formula; symmetry; method; free-carrier plasma frequency [eV]
Ba8In6GaAg2Pt12; R-3; ML-r2SCAN; 2.41